NbCo2Te2 (2L); ML-r²SCAN+rVV10 (remark: this method failed a lab check); work of separation: 0.379 J/m²
Nb2NiS6 (2L); ML-r²SCAN+rVV10 (remark: this method failed a lab check); work of separation: 0.340 J/m²